About these data: all values are estimated by a machine-learned model of the named method and are neither calculated nor measured. Some random noise has been added.

We report the surrogate r2SCAN+rVV10 separation energy per unit area (after relaxation, impurity kept on the side that minimizes the energy) for TaB(101) (CrB structure) covered first with F impurities at 3.8e14 cm⁻² and then with Au(001) (remark: this method has passed no lab check, and failed one on pairs that react) as 2.06 J/m².
The short answer is that the surrogate r2SCAN relaxed work of separation (impurity left on the energetically preferred surface) for Al(001)/Ti-ended TiB2(0001) (aluminium diboride structure) with 9.5 S atoms per square nanometre between film and substrate (remark: not checked against measurements) is 0.7 J/m2.
Next is Pb(111) on La2SiO5(100) (X1 oxyorthosilicate structure) with 5.7 atoms/nm² of C trapped beneath the film (remark: this method failed a lab check: a work of adhesion's change between two substrates), where surrogate r2SCAN+rVV10 puts the film-substrate work of separation (including relaxation, with the impurity remaining on the surface where it is more stable) at about 0.2 J/m2.
Turning to NiAl(110)/Sc-ended ScB2(11-21) (aluminium diboride structure) with 13.1 atoms/nm² of S between film and substrate (remark: not checked against measurements), the surrogate r2SCAN relaxed adhesion energy (work per area to split the interface, minimized over which surface keeps the impurity) amounts to 2.12 J/m².
For a system consisting of Ru(0001) deposited over C at an areal density of 7.7 nm^-2 on B-ended ZrB2(0001) (aluminium diboride structure) (remark: this method has passed no lab check, and failed one on pairs that react), the surrogate r2SCAN+rVV10 impurity-modified work of separation is 4.6 J/m2.
For a system consisting of Ag(111) bonded to WB(112) (α-MoB structure) with F at an areal density of 12.1 nm^-2 in between (remark: this method has passed no lab check, and failed one on pairs that react), the surrogate r2SCAN+rVV10 work of adhesion (energy per area to part the interface into relaxed surfaces, leaving the impurity where the energy is lower) is 1.2 J/m2.
Surrogate r2SCAN predicts the relaxed work of adhesion for the interface between In(101) and rock salt-type TaN(110) containing Al at an areal density of 2.8 nm^-2 (remark: not checked against measurements) to be 1.5 J/m².
Turning to an overlayer of Pt(111) on GeO2(101) (rutile structure) with an amount of B equivalent to 0.69 ML at the buried interface (remark: not checked against measurements), the surrogate r2SCAN relaxed adhesion energy (work per area to split the interface, minimized over which surface keeps the impurity) amounts to 2.2 J/m².
Surrogate r2SCAN predicts the relaxed film-substrate work of separation for the Sn(100)/Si3N4(0001) (β-silicon nitride structure) interface with 4.0 atoms of B per square nanometre (remark: not checked against measurements) to be about 0.3 J/m2.
For the interfacial work of separation for Mo(110)/A-type sesquioxide-type La2O3(0001) with 1.0e15 N atoms per square centimetre between film and substrate (remark: this method failed a lab check: a work of adhesion's change between two substrates), the surrogate r2SCAN+rVV10 value is 1.6 J/m².
